1. rhombohedral CoIn2PbO6 (R3), at 300 K: ML-r2SCAN+U four phonon percent of heat carrying phonons scattering 4.76
2. tetragonal Tl5S2Br (I4/mcm): ML-r2SCAN+rVV10 shifted to the HSE06 gap onset of direct absorption at 10 per μm 2.10 eV
3. triclinic Ba2CaZr2MoO9 (P-1): ML-r2SCAN+U Curie Weiss temperature -60 K
4. rhombohedral Mg6Sn3Ge2PdRu2 (R-3m): ML-r²SCAN formation energy with spin-orbit coupling -0.27 eV/atom